Surrogate-model predictions

With estimated HSE06, we obtain for Mn(i) [+2] in Al2O3 (corundum) a migration barrier of 3.44 eV.
Calculations on the -1 state of Au(i) in Si in Fd-3m (diamond-cubic) with ML-HSE06 yield a hopping barrier for long-range diffusion of 0.66 eV.
With ML-predicted HSE06, we obtain for Ta in interstitial configuration with charge +5 in SiC (3C) a diffusion barrier of 3.27 eV.
Calculations on Ru atom at an interstitial site in the +1 charge state in InP in F-43m (zinc-blende) with ML-predicted HSE06 yield an activation energy for migration of 0.92 eV.
With ML-predicted r2SCAN, we obtain for Pt atom at an interstitial site in charge state +2 in wurtzite ZnO a rate-limiting migration barrier of 1.16 eV.
Calculations on Hf migration by the interstitial mechanism in BAs in F-43m (zinc-blende, charge +1) with ML-r2SCAN yield a long-range migration barrier of 2.93 eV.
Calculations on Mo atom at an interstitial site, q = +2 in C (diamond-cubic) with surrogate HSE06 yield a hopping barrier for long-range diffusion of 3.1 eV.
Calculations on interstitially diffusing Te carrying total charge 0 in MgO in Fm-3m (rock-salt) with ML-estimated r2SCAN yield a diffusion barrier of 0.99 eV.
Calculations on Mn_Ti with a neighbouring V_Ti carrying total charge -1 in TiO2 (rutile) with ML-estimated r2SCAN yield an activation energy for migration of 1.94 eV.
With surrogate r2SCAN, we obtain for the -2 state of C interstitial in tetragonal ZrO2 a hopping barrier for long-range diffusion of 1.76 eV.
Calculations on Ag interstitial in charge state +2 in Ga2O3 in C2/m (β-phase) with ML-predicted r2SCAN yield a diffusion barrier of 0.24 eV.
With ML-estimated r2SCAN, we obtain for Fe_i in the 0 charge state in GaN in P63mc (wurtzite) a kinetic barrier to long-range diffusion of 0.98 eV.
With ML-HSE06, we obtain for N atom at an interstitial site, q = +1 in quartz-type GeO2 a migration barrier of 1.66 eV.
With ML-HSE06, we obtain for interstitial Co atoms carrying total charge 0 in BN (zinc-blende) a migration enthalpy of 0.74 eV.
With ML-predicted r2SCAN, we obtain for the -1 state of Cl(i) in bixbyite Y2O3 a migration enthalpy of 1.64 eV.
With surrogate r2SCAN, we obtain for Hf_int in the +4 charge state in ZrSiO4 in I41/amd (zircon-type) a long-range migration barrier of 1.42 eV.
Calculations on migration of interstitial silver in Ge in Fd-3m (diamond-cubic, charge 0) with estimated HSE06 yield a long-range migration barrier of 0.3 eV.
Calculations on vanadium migration by the interstitial mechanism in YOF in R-3m (rhombohedral, charge +2) with ML-estimated r2SCAN yield a migration barrier of 2.24 eV.
With ML-r2SCAN, we obtain for diffusing Ti interstitials with charge +4 in β-Si3N4 an energy barrier for diffusion (excluding formation) of 0.57 eV.
With ML-estimated r2SCAN, we obtain for Ba migration by the vacancy mechanism in GaSb in F-43m (zinc-blende, on Ga's site, paired with a vacancy of Ga, charge +2) a hopping barrier for long-range diffusion of 2.13 eV.
Calculations on interstitially diffusing Br in charge state +1 in La2O3 (hexagonal) with ML-r2SCAN yield a hopping barrier for long-range diffusion of 1 eV.
Calculations on Al on interstitial sites carrying total charge -1 in SiO2 in P3221 (α-quartz) with surrogate r2SCAN yield a migration barrier of 1.24 eV.
Calculations on the -3 state of Lu_Al with a neighbouring V_Al in wurtzite AlN with ML-r2SCAN yield an energy barrier for diffusion (excluding formation) of 2.85 eV.
With surrogate r2SCAN, we obtain for interstitial Ag in charge state 0 in HfO2 (monoclinic) a migration enthalpy of 2.11 eV.